Crystal & Space group & Case & Method & Frequency at which the normalised accumulated lattice thermal conductivity reaches 90% [1/cm] \\
\hline
B$_9$C$_3$F$_{15}$ & R$\bar{3}$ & evaluated at temperature T = 300 K & ML-DFT-r2SCAN & 206 \\
SrBiO(PO$_4$) & C2/c & evaluated at temperature T = 300 K & ML-r2SCAN+U & 284 \\
Sr$_3$SbN & P6$_3$/mmc & evaluated at temperature T = 300 K & ML-r2SCAN+rVV10 & 241 \\
HgCdSe$_2$ & R$\bar{3}$m & evaluated at temperature T = 300 K & ML-DFT-r2SCAN & 92 \\
YBO$_3$ & R$\bar{3}$c & evaluated at temperature T = 300 K & ML-r2SCAN+U & 207 \\
Ba$_2$GaNbO$_6$ & Pna2$_1$ & evaluated at temperature T = 300 K & ML-r2SCAN+U & 199 \\
K$_2$Li$_2$Pd$_3$SeO$_4$ & P2$_1$/m & evaluated at temperature T = 300 K & ML-DFT-r2SCAN & 208 \\
Cu2BeSnTe4 & I-4 & at 300 K & ML-r2SCAN+rVV10 & 68.8 \\
Bi$_2$InS$_4$Cl & C2/m & evaluated at temperature T = 300 K & ML-r2SCAN+rVV10 & 156 \\
Sc$_7$NbW$_{12}$O$_{48}$ & P1 & evaluated at temperature T = 300 K & ML-DFT-r2SCAN & 181 \\
Sr$_2$BeP$_2$ & R$\bar{3}$m & evaluated at temperature T = 300 K & ML-r2SCAN+rVV10 & 124 \\
AlAsO$_3$ & C2/m & evaluated at temperature T = 300 K & ML-DFT-r2SCAN & 233 \\